Estimated by a model fitted to DFT

Crystal, Case, Theory, Remark, Result
monoclinic HfO2, complex of Ag in place of one Hf atom and a Se atom occupying an O site, ML-HSE06, shallow levels aren't counted, transition level above valence band (+1/-1) 2.09 eV
diamond, nearest-neighbor pair of a Cr atom at an interstitial site and Al on the C site, surrogate HSE06, shallow levels aren't counted, transition level above valence band (0/-1) 4.77 eV
β-Ga2O3, chlorine replacing an oxygen atom beside substitutional boron on the gallium sublattice, surrogate HSE06, shallow levels aren't counted, thermodynamic +2/+1 level above the valence band 0.13 eV
wurtzite AlN, one As atom in place of a host N atom adjacent to Zn at a site normally held by Al, surrogate HSE06, shallow levels aren't counted, thermodynamic +4/+3 level above the valence band 0.41 eV
silicon, nearest-neighbour pair of the Cu interstitial and substitutional Sb on the Si site, ML-predicted HSE06, shallow levels aren't counted, ε(+2/+1) referenced to the valence band edge 0.63 eV
4H-SiC, F_C-F_C complex, ML-predicted HSE06, shallow levels aren't counted, energy of the +2/0 transition above the valence band top 2.15 eV
"hafnon, HfSiO4", Ga_Si-Ni_i complex, estimated HSE06, shallow levels aren't counted, energy of the -1/-3 transition above the valence band top 6.8 eV
α-Al2O3, Ge on Al's site next to Se on O's site, ML-estimated HSE06, shallow levels aren't counted, energy of the -1/-2 transition above the valence band top 7.56 eV